Estimated by a model fitted to DFT

formula  space group  system  functional  remark  result
IGZO  P2/m  N_O–Na_In complex, an ordered alloy  estimated HSE06  -  Eb (positive if bound) for Fermi energy at mid-gap 1.61 eV
monoclinic HfO2  P21/c  As on Hf's site next to Ca on Hf's site  surrogate HSE06  shallow levels aren't counted  (+1/-1) level relative to the valence band maximum 1.16 eV
cubic scandium oxide  -  P_O–Si_Sc complex  surrogate HSE06  -  Eb (positive if bound) for P_O^{+3} + Si_Sc^{+1} -> (P_O–Si_Sc)^{+4} 1.51 eV
4H-silicon carbide  -  Co_C–P_C complex  ML-HSE06  shallow levels aren't counted  (+2/+1) level relative to the valence band maximum 0.92 eV
aluminum arsenide  -  Ge_Al–Ta_Al complex  ML-estimated HSE06  -  Eb (positive if bound) for Ge_Al^{+1} + Ta_Al^{0} + e⁻ -> (Ge_Al–Ta_Al)^{0} 0.11 eV
rhombohedral lithium tantalate  -  migration of the strontium interstitial, q = +2  ML-predicted r2SCAN  -  migration barrier 1.92 eV
hexagonal lanthanum oxide  P-3m1  Fe_La–P_La complex  ML-predicted HSE06  -  Eb (positive if bound) for Fe_La^{-3} + P_La^{-3} -> (Fe_La–P_La)^{-6} -0.33 eV
2H-tungsten diselenide  -  S_Se–C_i complex  ML-estimated HSE06  -  Eb (positive if bound) for S_Se^{0} + C_i^{+1} -> (S_Se–C_i)^{+1} 0.27 eV
rhombohedral perovskite lanthanum aluminate  -  Hf_Al–W_Al complex  ML-predicted HSE06  -  Eb (positive if bound) for Hf_Al^{+1} + W_Al^{+3} -> (Hf_Al–W_Al)^{+4} -0.3 eV
ZrO2  P42/nmc  Fe migration by the interstitial mechanism, tetragonal, charge +1  estimated r2SCAN  -  migration barrier 1.95 eV
CuAu-I ordered InGaAs2  P-4m2  Ca on In's site next to O on As's site, an ordered alloy  ML-predicted HSE06  -  Eb (positive if bound) for Fermi energy at mid-gap 1.17 eV
zircon-type hafnium silicate  -  migration of the vanadium interstitial, q = 0  estimated HSE06  -  migration barrier 0.87 eV